Estimates, from a fitted model

ML-estimated fundamental band gap [electron-volts]
Ga0.99Si0.01P | 2.3
BiSBr0.11Cl0.89 | 1.9
Tb4Si2S2.2Se0.8O7 | 3.3
Mg0.6Zn0.4O | 5.3
K2Ga2GeSe6 (#9) | 2.3
GdIn3Te6 | 0.70
V4Ag1.96Cu0.04O11 | 2.0
Sn0.95In0.04Ga0.03Al0.01Te | 0.32